ML-r2SCAN gives Ti2Mg4Mo (P-1) a minimum plasma frequency of 2.28 eV.
ML-r2SCAN gives Sr4Cu3B (Cmcm) a minimum plasma frequency of 1.82 eV.
ML-r2SCAN gives TmRhGe (Pnma) a minimum plasma frequency of 2.54 eV.
ML-r2SCAN predicts that Ca2Zr3Zn4Al (P-4m2, #115) has a minimum plasma frequency of 1.26 eV.
ML-r2SCAN+rVV10 gives Sr2ScGeSe5 (Cmc21) a minimum plasma frequency of 0.12 eV.
ML-r2SCAN gives Ag3Pd2Ga3 (R3m, #160) a minimum plasma frequency of 5.95 eV.
ML-r2SCAN predicts that Ca2Cu7Al3 (P2/m, #10) has a minimum plasma frequency of 4.98 eV.
ML-r2SCAN gives Mg2Ru3 (Fdd2, #43) a minimum plasma frequency of 2.09 eV.